Estimates, from a fitted model

ML-estimated electron affinity EA [eV]:
Rb2TiHgGeS6 is 3.53
Cs3Cd2Br7 is 2.52
Cs2KCuBr5 is 4.52
KSnBr3 is 3.04
SrH6NPbBr3 is 2.64
CuC4N10Na10Br2 is 2.10
RbBaAg3S3 is 2.70
Cs3P is 0.57
KHgZr3S3N3 is 3.27
CH6NPbF3 is 2.45
GaAs0.988C0.012 is 4.27
CsLi2Sb is 1.69
Fe1.59Sn0.41N2 is 4.21
SnH5CN2Cl3 is 3.41
KPdCl3 is 4.46
CH6NSiBr3 is 2.39
Br2F4H5HgN3 is 3.88
GeH6CI3N is 3.76
InAs0.38P0.62 is 4.48
Cs2B8O13 is -0.03
Zn1.63Sn0.37N2 is 3.95
Ba0.96Sr0.04Si2 is 3.12
KAu is 2.02
HoFeSe2 is 4.03